# Approximate values from a learned model for materials that may not exist

We ran ML-r2SCAN+rVV10 with HSE06 band edges on P-3m1 PtTe2(0001) on P63/mmc MoS2(0001) (remark: this method failed a lab check) and found that its electron barrier is 0.4 eV.
We ran ML-r2SCAN+rVV10 with HSE06 band edges on an YSi(010)/AlInP2(001) [zincblende (100)] Schottky contact (remark: this method failed a lab check) and found that its electron barrier is 1.0 eV.